Values estimated by a neural network for real and hypothetical materials

We ran ML-HSE06 on KCrTiS4 (space group Cm) and found that its predicted minimum direct energy gap is 1.44 eV.
When RhPCl2 (space group C2/m, no. 12) is calculated with ML-HSE06+D3, the predicted minimum direct energy gap is 2.30 eV.
We ran ML-PBEsol on the Li-Nb-Ir-In compound LiNbIrIn (space group F-43m, no. 216) and found that its predicted minimum direct energy gap is 1.04 eV.
When K2ZnHfSe4 (space group Fddd) is calculated with ML-r2SCAN, the predicted minimum direct energy gap is 2.90 eV.
When strontium lanthanum aluminum telluride (Sr2LaAlTe4) (space group P2/m, no. 10) is calculated with ML-r2SCAN+rVV10, the predicted minimum direct energy gap is 0.84 eV.
When scandium manganese oxide (ScMn2O5) (space group Pbam, no. 55) is calculated with ML-r2SCAN+U, the predicted minimum direct energy gap is 1.88 eV.
We ran ML-r2SCAN+U on ScH2V3O10 (space group P2_1/c, no. 14) and found that its predicted minimum direct energy gap is 3.18 eV.
We ran ML-HSE06 on Cs3Na6Li2Np2TlBr18 (space group P-1, no. 2) and found that its predicted minimum direct energy gap is 3.34 eV.